{"formula": "SnGeSiS6", "sg": "P1", "case": "(011) surface", "xc": "ML-r2SCAN", "VBM depth below vacuum [eV]": 6.28}
{"formula": "SnO2 (tin dioxide)", "sg": "P3_221, no. 154", "case": "(01-11) slab", "xc": "ML-PBEsol", "VBM depth below vacuum [eV]": 7.74}
{"formula": "Tl2Cd3MgO4(BO3)2", "sg": "Pbam, no. 55", "case": "(101) slab", "xc": "ML-r2SCAN", "VBM depth below vacuum [eV]": 5.94}
{"formula": "hafnium aluminum oxide (HfAl4O8)", "sg": "I-4, no. 82", "case": "(001) slab", "xc": "ML-r2SCAN", "VBM depth below vacuum [eV]": 7.46}
{"formula": "lithium yttrium neodymium telluride (Li2YNdTe4)", "sg": "P2/m, no. 10", "case": "(31-1) slab", "xc": "ML-r2SCAN", "remark": "4f levels left out", "VBM depth below vacuum [eV]": 5.06}
{"formula": "wurtzite-kesterite CZTS", "case": "(001) slab", "xc": "ML-r2SCAN+rVV10", "VBM depth below vacuum [eV]": 5.17}
{"formula": "KNdS2", "sg": "R-3m", "case": "(10-14) surface", "xc": "ML-r2SCAN", "remark": "4f levels left out", "VBM depth below vacuum [eV]": 4.98}
{"formula": "Nd2Lu3Sb4BrCl2O12", "sg": "C2/c, no. 15", "case": "(22-1) slab", "xc": "ML-r2SCAN", "remark": "4f levels left out", "VBM depth below vacuum [eV]": 5.52}